Rough figures, taken from calculations and perturbed at random

At the approximate HSE06 hybrid DFT level, migration of the Fe interstitial in ordered zinc-blende Si₀.₅Ge₀.₅ (q = +1, unpaired electrons: 3) (remark: The search reached its limit of time before it had tried every likely hop, so a lower path is likelier than usual) shows a migration barrier (in all three dimensions) of 0.43 eV.
At the approximate r2SCAN meta-GGA level, Y migration by the vacancy mechanism in La2O3 in P-3m1 (hexagonal, on La's site, paired with a vacancy of La, charge -3) shows a migration barrier (within the (0 0 1) plane) of 2.05 eV.
At the approximate HSE06 hybrid DFT level, Ru migration by the interstitial mechanism in SiC in F-43m (3C, charge +2) shows a migration barrier (in all three dimensions) of 3.16 eV.
At the approximate r2SCAN meta-GGA level, Ir-vacancy-assisted migration of Ir-site Al in fcc iridium shows a migration barrier (in all three dimensions) of 2.33 eV.
At the approximate HSE06 hybrid DFT level, migration of the As interstitial in wurtzite beryllium oxide (q = -1) shows a migration barrier (in all three dimensions) of 1.02 eV.
At the approximate r2SCAN meta-GGA level, Sb migration by the interstitial mechanism in In2O3 in Ia-3 (bixbyite, charge +5) (remark: In r2SCAN a form with the displaced host atom further from the guest, or the host further rearranged, lies up to 1.4 eV below the lowest compact form) shows a migration barrier (in all three dimensions) of 1.61 eV.
According to approximate r2SCAN meta-GGA, Pt-vacancy-assisted migration of Pt-site Ag in fcc platinum has a migration barrier (in all three dimensions) of 1.32 eV.
According to approximate HSE06 hybrid DFT, migration of the Ga interstitial in zinc-blende boron arsenide (q = +1) (remark: r2SCAN's barrier changed by -0.38 eV from the smaller supercell to the larger, so it may not be converged in the cell's size; In r2SCAN a form with the displaced host atom further from the guest, or the host further rearranged, lies up to 0.8 eV below the lowest compact form; The lowest form's or the saddle's largest moves, in the smaller cell and then in HSE06, add up to over 0.8 Å, so HSE06's value is less sure) has a migration barrier (in all three dimensions) of 1.11 eV.
At the approximate HSE06 hybrid DFT level, Al-vacancy-assisted migration of Al-site Ga in zinc-blende aluminum arsenide (q = -3) shows a migration barrier (in all three dimensions) of 1.85 eV.
At the approximate r2SCAN meta-GGA level, migration of the Cu interstitial in wurtzite zinc oxide (q = +1) shows a migration barrier (within the (0 0 1) plane) of 0.65 eV.
According to approximate r2SCAN meta-GGA, migration of the C interstitial in hcp ruthenium has a migration barrier (along [0 0 1]) of 1.63 eV.
At the approximate HSE06 hybrid DFT level, migration of the Au interstitial in orthorhombic yttrium fluoride (q = -1) shows a migration barrier (in all three dimensions) of 0.87 eV.
At the approximate r2SCAN meta-GGA level, migration of the H interstitial in zinc-blende gallium arsenide (q = +1) shows a migration barrier (in all three dimensions) of 0.89 eV.
At the approximate r2SCAN meta-GGA level, migration of the P interstitial in rhombohedral yttrium oxyfluoride (q = +5) (remark: r2SCAN's barrier changed by -0.77 eV from the smaller supercell to the larger, so it may not be converged in the cell's size; In r2SCAN another form that isn't compact lies up to 0.1 eV below the one that the barrier counts from; In r2SCAN the search met a form with two or more host atoms on other elements' sites, 4.0 eV under the path's top; The r2SCAN search in 96 sites also met a path whose top is at only about 1.8 eV; The lowest form's or the saddle's largest moves, in the smaller cell and then in HSE06, add up to over 0.8 Å, so HSE06's value is less sure) shows a migration barrier (within the (0 0 1) plane) of 1.97 eV.
According to approximate r2SCAN meta-GGA, Ti-vacancy-assisted migration of Ti-site Ga in rock-salt titanium nitride (remark: The lowest form has the vacancy as far from the guest as the definition allows, so they may repel, and be kept together only by the definition) has a migration barrier (in all three dimensions) of 3.16 eV.
According to approximate r2SCAN meta-GGA, migration of the Ni interstitial in zircon-type ZrSiO₄ (q = 0) has a migration barrier (along [0 0 1]) of 0.14 eV.
According to approximate r2SCAN meta-GGA, migration of the F interstitial in diamond-cubic silicon (q = +1) (remark: At the lowest form or the saddle a carrier is only weakly bound, and spreads over much of the supercell) has a migration barrier (in all three dimensions) of 1.7 eV.
At the approximate r2SCAN meta-GGA level, migration of the C interstitial in monoclinic zirconia (q = +4) shows a migration barrier (along [0 0 1]) of 0.85 eV.
According to approximate r2SCAN meta-GGA, migration of the Na interstitial in β-gallium oxide (q = +1) has a migration barrier (along [0 1 0]) of 0.41 eV.
According to approximate HSE06 hybrid DFT, Ga-vacancy-assisted migration of Ga-site Sc in zinc-blende gallium antimonide (q = -3) has a migration barrier (in all three dimensions) of 1.81 eV.
At the approximate r2SCAN meta-GGA level, migration of the Zr interstitial in corundum alumina (q = +4) (remark: 2 of the search's elastic bands or relaxations gave no result, which could hide a lower path) shows a migration barrier (in all three dimensions) of 4.5 eV.
According to approximate r2SCAN meta-GGA, migration of the N interstitial in rutile germanium dioxide (q = +1) has a migration barrier (in all three dimensions) of 0.22 eV.